Surrogate-model predictions

A nearest-neighbor pair of an O vacancy and an Ag_Hf substitution in monoclinic HfO2 was studied in ML-predicted HSE06 (remark: shallow levels aren't counted), where its depth of the +2/+1 level below the CBM equals 5.33 eV. As substituting for N adjacent to one Na atom in an interstitial position in wurtzite AlN was studied in surrogate HSE06 (remark: shallow levels aren't counted), where its transition level below conduction band (+2/+1) equals 4.8 eV.